Estimates for ideal, clean interfaces

Crystal, Method, Remark, Result
ZnGeN2(100) [Pna21]/CaZn2As2(10-11) [P-3m1] interface, ML-predicted r²SCAN+rVV10, -, separation work 1.08 J m-2
RbLuSe2(10-14) [R-3m]/K2S(110) [Fm-3m] interface, ML-predicted r²SCAN+rVV10, -, separation work 0.43 J m-2
PdGe(101) [Pnma]/Dy(10-10) [P63/mmc] interface, ML-predicted r²SCAN+rVV10, -, separation work 3.12 J m-2
I41/amd Mo2N(100) on F-43m GaAs(110), ML-predicted r²SCAN+rVV10, this method failed a lab check: work of separation, separation work 1.64 J m-2
MnPd(101) [P4/mmm]/Sb2Se3(101) [Pnma] interface, ML-predicted r²SCAN+rVV10, this method failed a lab check: work of separation, separation work 1.82 J m-2
Pnma NiSi(001) on R-3m NaTlO2(10-14), ML-predicted r²SCAN+rVV10, this method failed a lab check: work of separation, separation work 2.51 J m-2
Zr2InN(10-10) [P63/mmc]/Co(0001) [P63/mmc] interface, ML-predicted r²SCAN+rVV10, -, separation work 2.26 J m-2
Pb(001) on a C-ended antiperovskite-type Ti3AlC(111) substrate, ML-predicted r²SCAN+rVV10, "this method has passed no lab check, and failed one on pairs that react", ideal work of separation (W_sep) 1.68 J m-2